ML estimates for possibly hypothetical materials (not calculations).

1. Hf3GeAl in Cmcm, #63, (010) face: ML-RPBE adsorption energy of H by RPBE -0.7 eV
2. TaAsO5 in P4/n, #85, (001) face: ML-r2SCAN adsorption energy of H by r2SCAN 0.2 eV
3. scandium nickel germanide ScNi3Ge2 in C2/m, #12, (100) face: ML-RPBE adsorption energy of Cl by RPBE -1.8 eV
4. HfMoAl in Amm2, (010) surface: ML-RPBE adsorption energy of H by RPBE -0.7 eV
5. Rh3PdZn4 intermetallic in P4/mmm, #123, (105) face: an ML model of the study of adsorption in HSE06+D4 (starting from r2SCAN's structures) adsorption energy of N by HSE06+D4 0.2 eV
6. In2AsO in P6_3/mmc, #194, (10-10) face: an ML model of the study of adsorption in HSE06 (starting from r2SCAN+rVV10's structures) adsorption energy of S by HSE06 -0.1 eV
7. yttrium nickel germanide Y2Ni2Ge in C2/c, #15, (110) face: ML-r2SCAN adsorption energy of H by r2SCAN -0.9 eV
8. SmTaSi in P4/nmm, (001) surface: an ML model of the study of adsorption in HSE06 (starting from r2SCAN's structures) adsorption energy of O by HSE06 -1.6 eV
9. zinc gallium iridium boride Zn2GaIr5B2 in P4/mbm, #127, (100) face: ML-r2SCAN adsorption energy of CO by r2SCAN -2.3 eV
10. protactinium copper silicide PaCuSi in P6_3/mmc, #194, (10-12) face: an ML model of the study of adsorption in HSE06+D4 (starting from r2SCAN's structures) adsorption energy of H by HSE06+D4 -1.1 eV
11. CrN (chromium(III) nitride) in F-43m, #216, (111) face: ML-r2SCAN adsorption energy of HCOO by r2SCAN -2.5 eV
12. nickel selenide Ni7Se10 in P-1, #2, (101) face: ML-RPBE adsorption energy of OH by RPBE 1.0 eV
13. GaAl2 intermetallic in P-3m1, #164, (10-11) face: ML-RPBE adsorption energy of H by RPBE 0.2 eV
14. Sn6Sb4Se15 in Cmc2_1, #36, (010) face: ML-RPBE adsorption energy of S by RPBE 0.6 eV
15. In3Au5 in Cmmm, (201) surface: an ML model of the study of adsorption in HSE06 (starting from r2SCAN's structures) adsorption energy of CO by HSE06 -0.1 eV
16. Ba6AsP2 in C2/m, #12, (31-1) face: ML-RPBE adsorption energy of HCOO by RPBE -2.9 eV